Estimates, from a fitted model

# ML-estimated lattice thermal conductivity [W/(m K)]; ML-estimated volume per atom [Å^3]
calcium iron manganese antimonide Ca0.98FeMn3Sb12.08: 1.29 24.1
La4PbS3O5: 3.04 19.60
lithium antimonide LiSb2: 1.51 25.4
strontium aluminum arsenide Sr5Al2As6: 1.37 27.5
Tb3Ce2Mg3: 3.24 29.6
barium iron potassium antimonide Ba0.94Fe3.9K0.1Sb12.08: 1.90 23.2
Mn5Si0.77P0.23B2: 12.9 10.22
rubidium praseodymium tin selenide RbPrSnSe4 [P2_1]: 0.73 31.9
GeOsTe3: 2.81 25.3
europium iron antimonide EuFe2Sb2: 2.50 21.9
cobalt nickel antimonide CoNiSb6 [Im-3]: 3.78 23.2
Fe2B3: 43.9 7.83
copper indium aluminum telluride CuIn0.59Al0.41Te2 [I-42d]: 4.07 28.4
copper lithium indium telluride Cu0.1Li0.9InTe2: 1.76 31.1
barium calcium arsenide Ba2CaAs2: 1.06 34.4
yttrium nickel telluride Y2Ni3Te6: 1.78 23.8
TiSeO: 3.83 17.16
Tm5(SnSb)2: 2.57 26.6
ONbFe2: 10.7 11.72
europium iron iridium antimonide Eu0.96Fe3.85Ir0.15Sb11.94: 1.55 22.6
Pb0.995Ta0.005Se: 1.78 28.7
calcium cesium antimonide CaCsSb [Pnma]: 1.01 41.6
Sc2PTe [P63/mmc]: 8.9 21.6
AuP2: 2.51 18.55
yttrium ruthenium molybdenum arsenide YRu3.7Mo0.3As12: 3.61 17.91
Lu0.25Al2Sn0.75 intermetallic [Fd-3m]: 3.00 20.5
Fe5B2.76P0.24: 14.1 9.24
TeSn2O: 1.50 24.7